Every entry in this file is a machine-learned estimate of what the listed functional would return, not a calculated or measured result. Some random noise has been added.

At the ML-r2SCAN level, the separation energy per unit area (after relaxation, impurity kept on the side that minimizes the energy) for the Na(110)/OsB2(110) (ruthenium diboride structure) interface with 1.1e15 Si atoms per square centimetre (remark: not checked against measurements) is 1.2 J/m2.
Entry for an overlayer of CoAl(110) on ε-TaN-type TaN(11-20) with F at 6.4 atoms per nm² at the buried interface (remark: not checked against measurements): ML-r2SCAN work of separation (relaxed separated slabs minus the joined interface, per unit area, with the impurity on its preferred side) = about 0.2 J/m2.
If you need the relaxed film-substrate work of separation for the Au(111)/B-ended ReB2(0001) (rhenium diboride structure) junction incorporating S at 9.8 atoms per nm² (remark: not checked against measurements), ML-r2SCAN gives about 0.6 J/m2.
In the ML-r2SCAN description of the RuAl(110)-on-orthorhombic perovskite-type YAlO3(100) interface carrying 0.67 ML of Cl (remark: not checked against measurements), the impurity-modified work of separation is 0.38 J/m2.
The ML-r2SCAN result for the relaxed interfacial work of separation of a layer of NiAl(110) on a substrate of rutile-type MgF2(100) with Cl impurities at 4.3e14 cm⁻² sandwiched between them (remark: not checked against measurements) is 0.1 J/m².
ML-r2SCAN+rVV10 predicts the relaxed work of separation (impurity left on the energetically preferred surface) for RuAl(110) bonded to LaAlO3(10-14) (rhombohedral perovskite structure) with 0.83 ML of P in between (remark: this method failed a lab check: a work of adhesion's change between two substrates) to be 1.2 J/m².
Density functional theory with ML-r2SCAN+rVV10 puts the work of separation for W(110) bonded to TiSi-ended Mn5Si3-type Ti5Si3(10-11) with 3.3 S atoms per square nanometre in between (remark: this method has passed no lab check, and failed one on pairs that react) at 3.4 J/m².
This section concerns a layer of RuAl(110) on a substrate of MgAl2O4(001) (spinel structure) with N impurities at 1.4e15 cm⁻² sandwiched between them (remark: this method failed a lab check: a work of adhesion's change between two substrates), whose work of separation in ML-r2SCAN+rVV10 is about 0.4 J/m2.
In the ML-r2SCAN description of VN(001) (rock salt structure) coated with Pt(111), with 9.8e14 atoms/cm² of H at the boundary (remark: not checked against measurements), the work of separation after relaxation is 0.77 J/m2.
The predicted relaxed work of separation (cost per unit area of detaching the film, with the impurity on the more favourable face) for Rh(111) on corundum-type Al2O3(0001) with 1.0e15 O atoms per square centimetre trapped beneath the film (remark: not checked against measurements), using ML-r2SCAN, is about 0.71 J/m².
For the Nb(110)/Ti-ended 211 MAX-type Ti2AlN(0001) interface with B at 13.1 atoms per nm² (remark: this method has passed no lab check, and failed one on pairs that react), the ML-r2SCAN+rVV10 interfacial work of separation is 5.9 J/m2.
